A machine-learned model estimated all of the following values to approximate the stated functional; they are not calculations or measurements. Some random noise has been added.

Turning to B on Sn's site next to Br on O's site in alpha-SnO (P4/nmm), the estimated HSE complex binding energy (energy cost of separating the pair) for neutral defects amounts to about 1.2 eV.
Density functional theory with estimated HSE puts the neutral-state binding energy for the P-on-Se substitution as a nearest neighbour of one N atom adsorbed on the sheet in WSe2 monolayer at 1.5 eV.
Density functional theory with estimated HSE puts the binding energy (positive if they attract) (between neutral defects) for Sb on As's site next to Si on Al's site in zinc-blende AlAs (F-43m) at 0.5 eV.
For Be on Mg's site next to Pd on Mg's site in MgO (Fm-3m), the estimated HSE E_b (neutral defects, > 0 is attractive) is 0.9 eV.
For substitutional Ni on the W site as a nearest neighbour of Sn at a site normally held by W in WSe2 monolayer (remark: all defects neutral), the estimated HSE binding energy is 1.4 eV.
The short answer is that the estimated HSE defect-pair binding energy (all species neutral, positive for attraction) for the 1NN complex of an added Fe atom on top of the layer with a single S atom replacing Mo in MoTe2 monolayer is 1.44 eV.
According to estimated HSE, the binding energy of the complex (positive = bound) for neutral defects for Zr_i-Ni_i in 4H-silicon carbide equals 2.0 eV.
For a system consisting of the F-Ga pair (F_O–Ga_Be) in wurtzite BeO, the estimated HSE binding energy (positive if they attract) (between neutral defects) is 0.72 eV.
In estimated HSE, the binding energy (neutral defects, energy cost of separating the pair) associated with W on Al's site next to interstitial Sc in rhombohedral LaAlO3 (R-3c) is about 0.52 eV.
With estimated HSE, the binding energy (positive if they attract) (between neutral defects) for a substitutional bromine impurity at the sulfur site paired with the zirconium interstitial in 2H-WS2 is 0.0 eV.
Based on estimated HSE, the binding energy E$_{b}$ for neutral defects (energy released on pairing) for H on O's site next to interstitial Zn in alpha-quartz GeO2 (P3121) is estimated at 2.2 eV.
Within the estimated HSE approximation, the complex binding energy for neutral defects (positive if bound) for Co(Sn)–Sb(O) in α-SnO takes the value 0.98 eV.
The table lists the estimated HSE neutral-pair binding energy (positive when the pair is more stable than its separate neutral parts) for an added Mn atom on top of the layer in the first coordination shell of one Au atom in place of a host W atom in WSe2 monolayer as 3.34 eV.
Based on estimated HSE, the binding energy (positive if they attract) (between neutral defects) for the vacancy-Ti pair (V(F)–Ti(i)) in CaF2 (Fm-3m) is estimated at 0.33 eV.
